| compound | symmetry | case | method | result |
|---|---|---|---|---|
| Ba5Ni5Te4Se6 | P2/c | (001) surface | ML-DFT-r2SCAN | direction-averaged surface stress (tensile positive) 0.35 N/m |
| BaLi2CaSc2S6 | P4mm | - | ML-r2SCAN + SOC | spin-splitting coefficient αCB 0.0466 eV Å |